Estimates, from a fitted model

Columns: ML-estimated band gap energy [electronvolts]; ML-estimated room-temperature thermal conductivity [W/(cm K)]; ML-estimated Debye temperature [K]; ML-estimated volume per atom [Å³]; ML-estimated Young modulus [gigapascals]
barium gallate (BaGa2O4): 5.0 0.037 356 15.5 97
Rb3Tc2F8: 2.5 0.013 237 17.4 39.6
AlH3I2O8: 4.3 0.011 319 11.9 58
BH6BrO4: 6.2 0.014 349 10.0 34.0
ZnC2S2N2: 4.2 0.025 224 18.6 22.5
Cu0.75Ag0.164Na0.036InTe2: 1.0 0.016 182 30 45.5
SrCs2GeS4: 3.7 0.0080 172 31 25.3
Sc0.25Ta0.75Cu3Se4 (No. 215): 2.2 0.028 217 22 53